Q: What does ML-r2SCAN+rVV10 give for monoclinic Tm2Be3Tl2In6Te16 (No. 5)?
A: The directionally averaged lattice thermal conductivity κ_l at 300 K for a monoisotopic composition (Peierls–Boltzmann equation, r2SCAN) is 0.37 W/(m K).

Q: What does ML-r2SCAN+rVV10 with HSE06 band edges give for the monolayer InSe/Ti(11-20) interface (remark: this method failed a lab check)?
A: The electron barrier height is 0.97 eV.

Q: What does ML-RPBE give for a (100)-oriented orthorhombic BaAu3GaS4 surface (No. 33)?
A: The E_ad of N using RPBE is 2.06 eV.

Q: What does ML-r²SCAN give for trigonal Sb2SnF8 (No. 152)?
A: The formation enthalpy is -2.39 eV/atom.

Q: What does ML-r2SCAN+rVV10 give for orthorhombic BaSc2Te4 (No. 62)?
A: The effective mass of holes is 0.44 m0.

Task: estimate the ML-r2SCAN+rVV10 result for amorphous Ba64N36 at 2.482 g/cm³ (remark: a learned potential made the glass).
Answer: energy of formation ΔE_f -0.59 eV/atom

Task: estimate the ML-r2SCAN+U result for orthorhombic Cu2Ni2Mo3O12 (No. 62).
Answer: modulus of rigidity 30.2 GPa

Q: What does an ML model of a learned potential give for a-Si0.48Sc0.33Ta0.13Ti0.06O1.9?
A: The density is 3.48 g/cc.